Estimates, from a fitted model

# ML-estimated Youngs modulus [GPa]; ML-estimated mean atomic volume [Å³]; ML-estimated thermal conductivity λ [W/mK]
Fe0.837V0.093O: 147, 10.25, 3.5
ScV2Ge4: 205, 15.69, 3.4
Ti0.79In0.21: 131, 17.98, 5.6
Cr3O4: 275, 9.74, 12
Y2CaFe2O7: 195, 11.93, 4.0